Estimates from a network trained on simulations for real and hypothetical materials (not calculations).

At the ML-r2SCAN+U level, BiNiDy3O7 in Aem2 shows a frequency of the highest longitudinal optical (LO) mode at the Γ point of 686 1/cm. According to ML-r2SCAN, Ca12Ti6Al6Pt5 in P21 has an E_coh of 4.11 eV/atom.